Estimates for ideal, clean interfaces

cubic ZnSe (111)A on a rhombohedral NaHoS2 (0001) substrate
functional: ML-r²SCAN+rVV10
ideal work of separation (W_sep): 0.6 J/m²

trigonal CaZn2As2 (10-11) on a monoclinic Zn2V2O7 (111) substrate
functional: ML-r²SCAN+rVV10
ideal work of separation (W_sep): 0.9 J/m²

P4/nmm BaHfN2(001) on P63mc GaN(10-10)
functional: ML-r²SCAN+rVV10
ideal work of separation (W_sep): 0.9 J/m²

hexagonal SrAg5 (0001) on a tetragonal TiAl (110) substrate
functional: ML-r²SCAN+rVV10
ideal work of separation (W_sep): 2.5 J/m²

cubic SrO (100) on an orthorhombic La3TaO7 (001) substrate
functional: ML-r²SCAN+rVV10
ideal work of separation (W_sep): 1.7 J/m²

hexagonal Cd (10-10) on a TaN (11-20) [P-62m] substrate
functional: ML-r²SCAN+rVV10
ideal work of separation (W_sep): 1.2 J/m²

V (110)–ZrO2 (111) (baddeleyite type) interface
functional: ML-r²SCAN+rVV10
remark: this method failed a lab check: a work of adhesion's change between two substrates
separation work: 2.5 J/m²

P63mc PbI2(0001) on R-3m RbErS2(10-14)
functional: ML-r²SCAN+rVV10
ideal work of separation (W_sep): 0.2 J/m²

AlB2-type ThNi2 (10-10) on an orthorhombic MoP2 (021) substrate
functional: ML-r²SCAN+rVV10
ideal work of separation (W_sep): 4 J/m²

Fm-3m LiH(100) on P4/nmm PrOCl(001)
functional: ML-r²SCAN+rVV10
ideal work of separation (W_sep): 0.2 J/m²

cubic SrTl (100) on a Pu2C3-type Y2C3 (100) substrate
functional: ML-r²SCAN+rVV10
ideal work of separation (W_sep): 1.7 J/m²

hexagonal ZrB2 (0001) on a palmierite-type Ba3P2O8 (0001) substrate
functional: ML-r²SCAN+rVV10
remark: this method failed a lab check: work of separation
ideal work of separation (W_sep): 0.5 J/m²

Pm-3m LaZn(110) on Pm-3m Rb3AuO(110)
functional: ML-r²SCAN+rVV10
remark: this method failed a lab check: work of separation
ideal work of separation (W_sep): 1.7 J/m²

hexagonal Ti2GaC (0001) on an orthorhombic PtSi (100) substrate
functional: ML-r²SCAN+rVV10
ideal work of separation (W_sep): 4.5 J/m²

tetragonal Na2HgO2 (001) on a B1 LuN (100) substrate
functional: ML-r²SCAN+rVV10
ideal work of separation (W_sep): 2 J/m²

tetragonal Zr2Si (001) on a L12 TmIn3 (100) substrate
functional: ML-r²SCAN+rVV10
ideal work of separation (W_sep): 3.1 J/m²